Estimates, from a fitted model

# ML-estimated Debye temperature θ_D [K]; ML-estimated modulus of rigidity [GPa]; ML-estimated polycrystalline Young's modulus [GPa]; ML-estimated heat of formation [eV/atom]; ML-estimated average atomic volume [Å³]
Rh2CuZr4 (Fd-3m, No. 227) is 227 33.2 90 -0.58 18.42
Ru3Ga8Nb7 is 381 91 240 -0.43 15.67
B5Pd3Pt9 is 251 61 170 -0.24 12.68
copper strontium tin selenide is 218 20.3 52 -0.82 25.1
RhMn2 is 384 75 190 -0.27 13.82
Tb2Fe2Co6Ge5C is 381 70 190 -0.41 13.78
Co2Pd3B is 335 66 180 -0.18 12.14
Pd3NiMn2 is 312 60 160 -0.31 14.30
C3Cr2Tb1.92Er0.08 (C2/m, No. 12) is 410 71 180 -0.43 13.49
LaNi2Ge1.9P0.1 is 306 42.9 120 -0.70 17.17
gallium(III) hydride (R-3c, No. 167) is 273 9.4 23 0.18 12.80
BaTe5 is 145 12.5 32 -0.67 36.0
Ag3NiTm3BaTe8 is 181 21.6 55 -1.01 28.4
Cu2CaSb2 is 234 20.5 57 -0.47 21.4
Pd0.94Se0.06 is 256 43.3 120 -0.01 14.92
MnCu3Ru4O12 (Im-3) is 468 73 190 -1.15 10.09